Learned estimates of DFT results for materials that may not exist (not first-principles results).

| Crystal | Symmetry | Functional | Result |
|---|---|---|---|
| orthorhombic Mo2NiCu | Pmmn | ML-r2SCAN meta-GGA | elastic stiffness constant C12 154 GPa |
| Hf2Ti4SiGeC2 | P4/mmm | ML-r2SCAN meta-GGA | reflectance (λ = 550 nm) 48.1 % |
| tetragonal YMg4Ga2 | P42/mnm | ML-r2SCAN meta-GGA | reflectance (λ = 633 nm) 63.6 % |
| tetragonal Sr2NiAl4Ge2 | I4/mmm | ML-r2SCAN meta-GGA | elastic stiffness constant C11 148 GPa |